the NbB–CdSe(10-10) interface was studied in ML-DFT-r2SCAN, where its γ_int equals 1.4 J m-2.
the Ag3In/amorphous Al2O3 interface was studied in ML-DFT-r2SCAN (remark: a learned potential made the glass; this method failed a lab check), where its effective work function of the metal on the dielectric equals 4.0 eV.